Crystal & Symmetry & System & Method & Remark & Formation energy with Fermi level in mid gap [eV] \\
\hline
Mg2CaGaN3 & P4/mmm & Li on Mg's site, in the growth that favours it most & ML-r2SCAN with HSE06 band edges & further charges may be stable & 0.96 \\
Cu2CdSnS4 & I-42m & substitutional nitrogen impurity at the sulfur site (N_S), in the growth regime where the defect forms most readily & ML-r2SCAN with HSE06 band edges & further charges may be stable & 2.99 \\
LaY7O12 & C2/c & substitutional magnesium impurity at the yttrium site (Mg_Y), in the growth regime where the defect forms most readily & ML-r2SCAN with HSE06 band edges & further charges may be stable & 0.74 \\
CsPt2Se3 & R-3m & substitutional strontium impurity at the selenium site (Sr_Se), in the growth regime where the defect forms most readily & ML-r2SCAN with HSE06 band edges & further charges may be stable & 3.03 \\